Rough figures, taken from calculations and perturbed at random

With approximate HSE06, we obtain for Ge replacing an Al atom next to a vacant N site in wurtzite AlN (P63mc) a reaction energy gain for Ge_Al(+1) + v_N(-1) → Ge_Al–v_N(0) of 2.62 eV.
With approximate HSE06, we obtain for Y in place of one Hf atom paired with a H interstitial in monoclinic HfO2 a complex binding energy, Y_Hf(-1) + H_i(+1) → Y_Hf–H_i(0) of 0.74 eV.
Calculations on Si on Ga's site next to interstitial F in wurtzite GaN with approximate HSE06 (remark: Si_Ga–F_i(+2) can rearrange into a lower defect; F_i can rearrange into a lower defect) yield a binding energy of the complex formed via Si_Ga(+1) + F_i(+1) → Si_Ga–F_i(+2) of -0.75 eV.
With approximate HSE06, we obtain for C at a site normally held by Si in the first coordination shell of an empty Si lattice site in 3C-SiC (remark: C_Si–v_Si can rearrange into a lower defect; v_Si can rearrange into a lower defect) an energy gain upon C_Si(0) + v_Si(0) → C_Si–v_Si(0) of 0.37 eV.
With approximate HSE06, we obtain for one F atom in an interstitial position and interstitial F on neighbouring sites in Si-I a binding energy (positive if they attract) (F_i(-1) + F_i(+1) → F_i–F_i(0)) of 1.13 eV.
Calculations on Al on Ga's site next to Ge on Ga's site in β-Ga2O3 with approximate HSE06 yield a binding energy when E_F lies at the host's own trapped hole's level of 0.21 eV.
Calculations on a complex of a Mg_Al substitution and Ti on the Al site in α-Al2O3 (R-3c) with approximate HSE06 yield a binding energy of the -2 complex of -0.62 eV.
With approximate HSE06, we obtain for In on Ge's site next to a vacancy of Ge in germanium a complex binding energy, In_Ge(-1) + v_Ge(-1) → In_Ge–v_Ge(-2) of 1.8 eV.
With approximate HSE06, we obtain for a vacancy left by a missing O atom with Hf substituting for Si as its nearest neighbour in alpha-quartz SiO2 (P3221) a binding energy for Hf_Si(0) + v_O(-1) → Hf_Si–v_O(-1) of 0.52 eV.
With approximate HSE06, we obtain for the Mg_Sc-V_O complex in cubic Sc2O3 a fixed-charge binding energy for Mg_Sc(-1) + v_O(+2) → Mg_Sc–v_O(+1) of 1.29 eV.
With approximate HSE06, we obtain for Ta on the Zr sublattice and La at a site normally held by Zr on neighbouring sites in monoclinic ZrO2 a pair binding energy at total charge -1 of 0.25 eV.
Calculations on substitutional O on the N site adjacent to a single C atom replacing N in bulk hexagonal BN with approximate HSE06 yield a binding energy of the neutral pair of 3.37 eV.